Task: estimate the ML-r²SCAN result for Mg<sub>6</sub>Zr<sub>3</sub>Zn<sub>13</sub>Pt<sub>7</sub> (No. 29).
Answer: ε″ (interband, 5 eV) 7.2

Q: What does ML-r²SCAN+rVV10 give for Sb<sub>2</sub>Se (No. 12)?
A: The ε″ (interband, 5 eV) is 4.3.

Task: estimate the ML-r²SCAN result for TiFe<sub>3</sub>Cu (No. 63).
Answer: ε″ (interband, 5 eV) 7.4

Task: estimate the ML-r²SCAN result for CaPt<sub>5</sub>P<sub>2</sub> (No. 71).
Answer: ε″ (interband, 5 eV) 7.3

Q: What does ML-r²SCAN give for TiNbC (No. 59)?
A: The ε″ (interband, 5 eV) is 11.

Q: What does ML-r²SCAN give for Pd<sub>3</sub>S<sub>2</sub> (No. 155)?
A: The ε″ (interband, 5 eV) is 4.4.

Task: estimate the ML-r²SCAN result for Hf<sub>4</sub>PdAu (No. 227).
Answer: ε″ (interband, 5 eV) 8.5

Task: estimate the ML-r²SCAN+rVV10 result for Sr<sub>5</sub>CaGe<sub>3</sub>N<sub>3</sub> (No. 11).
Answer: ε″ (interband, 5 eV) 5.6

Q: What does ML-r²SCAN give for WMnRh<sub>4</sub> (No. 216)?
A: The ε″ (interband, 5 eV) is 8.3.

Task: estimate the ML-r²SCAN result for LuRhSn (No. 189).
Answer: ε″ (interband, 5 eV) 9

Q: What does ML-r²SCAN give for YTi<sub>3</sub>Cu<sub>2</sub>N<sub>6</sub> (No. 166)?
A: The ε″ (interband, 5 eV) is 7.3.

Task: estimate the ML-r²SCAN result for Pd<sub>4</sub>Cu<sub>3</sub>Ge<sub>2</sub> (No. 12).
Answer: ε″ (interband, 5 eV) 7.0

Task: estimate the ML-r²SCAN result for Co<sub>16</sub>CP<sub>15</sub> (No. 8).
Answer: ε″ (interband, 5 eV) 13

Task: estimate the ML-r²SCAN result for Ba<sub>2</sub>Sr<sub>6</sub>Ca<sub>3</sub> (No. 166).
Answer: ε″ (interband, 5 eV) 1.6

Q: What does ML-r²SCAN give for Sr<sub>8</sub>Al<sub>12</sub>ZnGa<sub>3</sub> (No. 69)?
A: The ε″ (interband, 5 eV) is 4.5.

Q: What does ML-r²SCAN give for Ti<sub>7</sub>N<sub>6</sub> (No. 166)?
A: The ε″ (interband, 5 eV) is 7.0.

Q: What does ML-r²SCAN give for LaAu<sub>8</sub>Al<sub>4</sub> (No. 139)?
A: The ε″ (interband, 5 eV) is 6.1.

Task: estimate the ML-r²SCAN result for La<sub>2</sub>SnIn<sub>10</sub> (No. 139).
Answer: ε″ (interband, 5 eV) 3.9

Task: estimate the ML-r²SCAN result for LaTi<sub>2</sub>Zn<sub>2</sub>Fe<sub>8</sub>Rh<sub>4</sub> (No. 99).
Answer: ε″ (interband, 5 eV) 8.0

Q: What does ML-r²SCAN+rVV10 give for BaZn2Bi2 (I4/mmm)?
A: The ε″ (interband, 5 eV) is 6.0.

Task: estimate the ML-r²SCAN result for Y<sub>3</sub>Pd<sub>4</sub> (No. 63).
Answer: ε″ (interband, 5 eV) 7.4

Task: estimate the ML-r²SCAN result for GaCo3Sn (Pca21).
Answer: ε″ (interband, 5 eV) 10

Task: estimate the ML-r²SCAN+rVV10 result for CuV<sub>2</sub>Se<sub>6</sub> (No. 12).
Answer: ε″ (interband, 5 eV) 7.4

Q: What does ML-r²SCAN give for Au<sub>2</sub>Ga<sub>7</sub>Ge (No. 115)?
A: The ε″ (interband, 5 eV) is 3.8.